molybdenum disulfide monolayer supported on chromium (110) by ML-r2SCAN+rVV10 with HSE06 band edges (remark: this method failed a lab check) -> ΦBn 0.8 eV